Estimates, from a fitted model

For each compound: ML-estimated bulk modulus [GPa]; ML-estimated thermal conductivity [W/(cm K)]; ML-estimated shear modulus [GPa]; ML-estimated Debye temperature [kelvin]
Ca2Mg0.16Tl1.84O7 (Fd-3m): 123 0.0230 42.2 340
CaO6Si2Sr: 95 0.0285 55 540
CeNiAs: 89 0.0294 44.0 280
Cs0.166Rb0.664Fe1.72Se2: 21.4 0.0132 11.0 170
zinc(II) nitrate (Pa-3, #205): 30.1 0.0199 11.8 290
Ca1.4Y0.06F1.6: 57 0.130 28.8 410
Co3AuSe7: 81 0.0167 38.6 270
Nb2Co(SrO3)3: 151 0.0195 72 460
Ce2Zn8N: 85 0.154 46.1 300
Nd3V4Co3O19: 107 0.0268 46.6 420
Ta0.09W0.91B (Cmcm, #63): 356 0.367 218 550
Si4Sc3HO12: 129 0.061 62 650
Cr3InO6 (Pnma): 213 0.052 99 570
CsCu2Se2: 34.3 0.0286 14.1 180
In7Mo3: 101 0.052 55 270
Ba3CaCuO6: 91 0.0144 43.3 330